Estimates for ideal, clean interfaces

Formula & Method & Remark & Work of separation [J/m^2] \\
\hline
Ti (0001) on a MoO$_{3}$ (100) (molybdite type) substrate & estimated r2SCAN+rVV10 & this method failed a lab check: a work of adhesion's change between two substrates & 4.9 \\
trigonal Co$_{2}$AlSi$_{2}$ (0001) on top of tetragonal MgGeAs$_{2}$ (110) & estimated r2SCAN+rVV10 & this method failed a lab check: work of separation & 1.4 \\
cubic Mo (110) on top of monoclinic YTaO$_{4}$ (001) & estimated r2SCAN+rVV10 & this method failed a lab check: work of separation & 1.8 \\
hexagonal Tc (0001) on top of tetragonal MgGeP$_{2}$ (001) & estimated r2SCAN+rVV10 & this method failed a lab check: work of separation & 3 \\
cubic Sc$_{3}$InN (100) on top of tetragonal FeF$_{2}$ (001) & estimated r2SCAN+rVV10 & this method failed a lab check: work of separation & 2.6 \\
cubic Mo (110) on top of tetragonal TlInSe$_{2}$ (211) & estimated r2SCAN+rVV10 & this method failed a lab check: work of separation & 2.5 \\
I4/mmm WSi2(110) on P63/mmc InSe(0001) & estimated r2SCAN+rVV10 & this method failed a lab check: work of separation & 0.7 \\
hexagonal WC (10$\bar{1}$0) on top of TaN (11$\bar{2}$0) [P$\bar{6}$2m] & estimated r2SCAN+rVV10 & - & 3.1 \\
tetragonal MgF$_{2}$ (110) on top of cubic ZrO$_{2}$ (111) & estimated r2SCAN+rVV10 & - & 0.9 \\
tetragonal TaTe$_{4}$ (100) on top of rhombohedral SrCN$_{2}$ (01$\bar{1}$2) & estimated r2SCAN+rVV10 & this method failed a lab check: work of separation & 0.3 \\
cubic Cs (111) on top of tetragonal ThCl$_{4}$ (100) & estimated r2SCAN+rVV10 & this method failed a lab check: work of separation & 0.8 \\
orthorhombic Ti$_{6}$Ge$_{5}$ (110) on top of cubic LaNi$_{2}$ (111) & estimated r2SCAN+rVV10 & - & 3 \\
P21/c GeS2(001) on R-3m NaScO2(10-14) & estimated r2SCAN+rVV10 & - & 0.4 \\
Ce (001) on a Li-ended LiAlO$_{2}$ (101) (γ-LiAlO2 type) substrate & estimated r2SCAN+rVV10 & this method failed a lab check: a work of adhesion's change between two substrates & 1 \\
Fddd TiSi2(001) on Pm-3m NiAl(111) & estimated r2SCAN+rVV10 & - & 3.7 \\
cubic Ti$_{3}$InN (100) on top of cubic BP (100) & estimated r2SCAN+rVV10 & this method failed a lab check: work of separation & 3.7 \\
tetragonal VNi$_{3}$ (101) on top of tetragonal MnPd (101) & estimated r2SCAN+rVV10 & - & 4.3 \\
orthorhombic RuGa$_{2}$ (010) on top of cubic PtAs$_{2}$ (110) & estimated r2SCAN+rVV10 & - & 2.4 \\
cubic ZrO$_{2}$ (110) on top of cubic CdS (110) & estimated r2SCAN+rVV10 & - & 0.8 \\
hexagonal MnAs (10$\bar{1}$0) on top of rhombohedral PdCoO$_{2}$ (01$\bar{1}$5) & estimated r2SCAN+rVV10 & - & 1.9 \\
P-3m1 Zr5Te6(11-20) on R-3m RbLuSe2(0001) & estimated r2SCAN+rVV10 & this method failed a lab check: work of separation & 0.3 \\
orthorhombic Na$_{2}$PtO$_{2}$ (011) on top of tetragonal Bi$_{2}$O$_{2}$Te (101) & estimated r2SCAN+rVV10 & - & 0.6 \\
P42/mnm Ti2N(210) on P63/mmc Nb2AlC(0001) & estimated r2SCAN+rVV10 & - & 4.7 \\
P-3m1 TiSe2(0001) on Fm-3m Pb(111) & estimated r2SCAN+rVV10 & - & 0.7 \\